| crystal | space group | case | theory | remark | result |
|---|---|---|---|---|---|
| Au7 Ba2 | R$\bar{3}$m | (0001) surface plane | ML-DFT-r2SCAN | - | surface energy 0.66 J/m² |
| Na2 S6 Zn5 | P$\bar{4}$m2 | (0 0 1) surface plane | ML-r2SCAN+rVV10 | - | surface energy 0.54 J/m² |
| In0.3125Al0.6875As0.3125P0.6875/In0.125Al0.4375Ga0.4375As on InP(001) | - | - | ML-HSE06 + SOC | this method failed a lab check | hole barrier from the first layer into the second -0.35 eV |
| Si1 Te4 Zn2 | I$\bar{4}$2m | (1 0 1) surface plane | ML-DFT-r2SCAN | - | ionization potential 5.49 eV |
| Al4 Sc3 Zn2 | C2/m | - | ML-DFT-r2SCAN | - | shear modulus 71 GPa |
| SnSe(010) (Cmcm) covered by BaF$_{2}$(111) | - | - | ML-r2SCAN+rVV10 with HSE06 band edges | - | valence offset (film less substrate) -5.04 eV |
| Nb$_{5}$N$_{6}$(0001)/BeS(111)B | - | - | ML-r2SCAN+rVV10 | this method failed a lab check | work of separation 1.78 J/m² |
| β-Ga$_{2}$O$_{3}$/β-Ga$_{0.75}$Al$_{1.25}$O$_{3}$ interface, coherently strained to ($\bar{2}$01)-oriented β-In$_{0.25}$Ga$_{1.75}$O$_{3}$ | - | - | an ML model of a dielectric-dependent hybrid + SOC | this method failed a lab check | hole barrier from the first layer into the second 0.25 eV |
| Cs2 F1 | P4/mmm | - | ML-vdW-DF3-opt2 | - | estimated band gap 0.00 eV |
| Na1 Nd1 S2 | R$\bar{3}$m | (0001) surface plane, from the bulk band edges | ML-DFT-r2SCAN | 4f levels left out | ionization potential 3.93 eV |
| CrB on Si(001), with segregated Se | - | - | ML-DFT-r2SCAN | - | interface energy 1.75 J/m² |
| As | R-3m | dilute Al solute | ML-r2SCAN+rVV10 | - | heat of solution from its element 0.10 eV |